Estimated by a model fitted to DFT

Q: What does ML-predicted r2SCAN give for C migration by the vacancy mechanism in GaAs [F-43m] (zinc-blende, on As's site, paired with a vacancy of As, charge +2)?
A: The migration enthalpy is 2.33 eV.